Neural-network predictions for possibly hypothetical materials (not calculations)

compound; symmetry; method; shear elastic modulus [GPa]
Mg5NiIr4; P4/mmm; ML-DFT (r2SCAN); 72
Ag2HgS3SeSn; P1; ML-DFT (r2SCAN); 12.4
LaMg11Rh; C2/m; ML-DFT (r2SCAN); 25.5
AuHgIn; R-3m; ML-DFT (r2SCAN); 10.5
Ca3CrLiMo2O9; C2/m; ML-r2SCAN+U; 74
LaYMgZn; P4mm; ML-DFT (r2SCAN); 24.8
Ba2LaMg9Cu2Rh4; P-4m2; ML-DFT (r2SCAN); 21.0
BiGe8Mg16P31Sn8; P1; ML-DFT (r2SCAN); 31.4